Surrogate-model predictions

| Formula | Symmetry | System | Functional | Result |
|---|---|---|---|---|
| beta-gallium oxide | - | magnesium atom occupying a gallium lattice site complexed with vanadium in an interstitial position | estimated HSE06 | E_bind for neutral pair from neutral constituents (energy cost of separating the pair) 3.85 eV |
| diamond-cubic Ge | - | Mn-on-Ge substitution next to Zn at a site normally held by Ge | estimated HSE06 | equilibrium binding energy at the valence band's top 0.94 eV |
| 4H-SiC | - | Sn_Si-Ta_Si pair | ML-HSE06 | binding energy with the Fermi level at the valence band's top 0 eV |
| zinc-blende InP | F-43m | O_P substitution beside Lu on the In site | ML-HSE06 | pair binding energy (Lu_In(0) + O_P(+1) → Lu_In–O_P(+1)) 0.52 eV |
| bixbyite Sc2O3 | - | Zr-on-Sc substitution adjacent to the H_i defect | ML-HSE06 | pair binding energy for a Fermi level at mid-gap -0.23 eV |
| α-quartz SiO2 | - | nearest-neighbor pair of niobium substituting for silicon and fluorine on the oxygen site | ML-HSE06 | complex binding energy with E_F at the conduction band's bottom 0.42 eV |
| rutile SnO2 | - | Sn vacancy with a single C atom replacing O as its nearest neighbour | surrogate HSE06 | binding energy (positive if they attract) (C_O(+5) + v_Sn(0) → C_O–v_Sn(+5)) 6.45 eV |
| wurtzite GaN | P63mc | nearest-neighbour configuration of a single Mn interstitial and a single Li atom replacing Ga | ML-predicted HSE06 | binding energy with pair and constituents neutral 5.58 eV |
| zinc-blende GaSb | F-43m | Zr_Ga substitutional defect as a nearest neighbour of Be on the Ga sublattice | estimated HSE06 | stabilization energy of the pair in Be_Ga(-1) + Zr_Ga(+1) → Be_Ga–Zr_Ga(0) 0.26 eV |
| bixbyite In2O3 | Ia-3 | complex of interstitial C and Sb on the In sublattice at nearest-neighbour separation | ML-HSE06 | binding energy (attraction positive) for Sb_In(+2) + C_i(+4) → Sb_In–C_i(+6) -2.81 eV |
| tetragonal SrTiO3 | - | Ca atom occupying a Ti site next to a C interstitial | estimated HSE06 | binding energy for Ca_Ti(-2) + C_i(+4) → Ca_Ti–C_i(+2) 0.75 eV |
| ceria (CeO2) | Fm-3m | nearest-neighbour configuration of Te at a site normally held by O and one K atom in an interstitial position | ML-estimated HSE06 | complex binding energy with E_F at mid-gap 0.28 eV |
| zircon (ZrSiO4) | - | V_Si-V_Zr pair | surrogate HSE06 | binding energy (positive if they attract) (Fermi level at the valence band's top) 1.64 eV |
| wurtzite AlN | P63mc | Fe_Al-In_Al pair | ML-predicted HSE06 | defect-pair binding energy for Fe_Al(-1) + In_Al(0) → Fe_Al–In_Al(-1) 0.03 eV |
| 2H-MoS2 | P63/mmc | missing S atom paired with a Cl_i interstitial | surrogate HSE06 | binding energy (positive if they attract) (between neutral defects) 2.13 eV |
| m-HfO2 | - | Ta on Hf's site next to interstitial Cu | estimated HSE06 | association energy for Ta_Hf(0) + Cu_i(-1) → Ta_Hf–Cu_i(-1) 0.52 eV |
| Hf0.5Zr0.5O2 in hafnia's polar orthorhombic form, with Hf and Zr in alternate (001) planes | - | C on O's site next to Si on Zr's site | ML-HSE06 | pair binding energy for a Fermi level at the conduction band's bottom -0.09 eV |
| α-BeO | - | nearest-neighbor pair of a copper atom at an interstitial site and a Zn_Be substitution | ML-predicted HSE06 | complex binding energy for total charge -3 0.38 eV |
| C | Fd-3m | one Sn atom in place of a host C atom with Zr occupying one C site as its nearest neighbour | ML-HSE06 | binding energy of the neutral pair -1.42 eV |
| α-Al2O3 | R-3c | substitutional Ga on the Al site paired with the Na_i defect at nearest-neighbour distance | ML-HSE06 | fixed-charge binding energy for Ga_Al(0) + Na_i(+1) → Ga_Al–Na_i(+1) 0.07 eV |
| silicon | - | C on Si's site next to interstitial Mn | ML-estimated HSE06 | binding energy in the neutral charge state 0.19 eV |
| zinc-blende BN | - | single S atom replacing N and Zn substituting for B on neighbouring sites | estimated HSE06 | E_B (neutral) 5.62 eV |
| rutile TiO2 | P42/mnm | complex of Si at a Ti site and a Ni_i interstitial | ML-estimated HSE06 | defect-pair binding energy for Si_Ti(0) + Ni_i(+2) → Si_Ti–Ni_i(+2) 0.32 eV |
| CuAu-I ordered InGaAs2 | P-4m2 | complex of Fe at a site normally held by In and the Na-on-In substitution at nearest-neighbour separation, an ordered alloy | ML-predicted HSE06 | binding energy (positive if they attract) (Fe_In(0) + Na_In(-1) → Fe_In–Na_In(-1)) 0.25 eV |
| monoclinic ZrO2 | - | 1NN complex of In substituting for Zr with Ga at a site normally held by Zr | ML-predicted HSE06 | reaction energy gain for Ga_Zr(-1) + In_Zr(-1) → Ga_Zr–In_Zr(-2) -0.02 eV |
| InGaZnO4 | P2/m | V_In vacancy next to a missing indium atom, an ordered alloy | surrogate HSE06 | neutral binding energy 1.3 eV |
| zinc-blende SiGe | F-43m | V_Si defect and the O_Ge substitutional defect side by side, an ordered alloy | ML-predicted HSE06 | energy released by the reaction O_Ge(+1) + v_Si(-1) → O_Ge–v_Si(0) 2.68 eV |
| A-type La2O3 | - | one Ni atom in an interstitial position paired with a single Al atom replacing La at nearest-neighbour distance | ML-HSE06 | energy gain upon Al_La(0) + Ni_i(+2) → Al_La–Ni_i(+2) 0.82 eV |
| B4 ZnO | - | yttrium at a zinc site paired with a H_i interstitial | surrogate HSE06 | binding energy of the pair in charge state +2 -0.4 eV |
| rhombohedral LaAlO3 | R-3c | Sc on Al's site next to Ta on Al's site | ML-predicted HSE06 | energy gain upon Sc_Al(0) + Ta_Al(0) → Sc_Al–Ta_Al(0) 0.21 eV |
| beta-Si3N4 | - | Ba occupying one Si site directly beside an interstitial H atom | ML-estimated HSE06 | energy gain upon Ba_Si(-2) + H_i(-1) → Ba_Si–H_i(-3) -0.64 eV |
| zinc-blende CdTe | - | P on Te's site next to Y on Cd's site | surrogate HSE06 | binding energy for E_F pinned at the valence band's top 0.31 eV |